Estimated by a model fitted to DFT

Formula & Functional & Remark & Work of separation [J/m2] \\
\hline
film of cubic Au(111) on tetragonal Ba$_3$SiO$_5$(110) & ML-estimated r²SCAN+rVV10 & this method failed a lab check: work of separation & 0.94 \\
film of hexagonal WN(0001) on tetragonal TaO$_2$(100) & ML-estimated r²SCAN+rVV10 & - & 3.39 \\
Pm-3m PrB6(111) on Fm-3m Al(100) & ML-estimated r²SCAN+rVV10 & - & 1.44 \\
film of rhombohedral Sb(01$\bar{1}$5) on rhombohedral GeSb$_2$Te$_4$(0001) & ML-estimated r²SCAN+rVV10 & this method failed a lab check: work of separation & 0.24 \\